Neural-network predictions (not simulated directly).

Calculations on cubic Cl$_{6}$OZr$_{8}$ (Fm-3m, No. 225) with ML-DFT (r2SCAN) yield an E$_{form}$ of -1.4 eV per atom.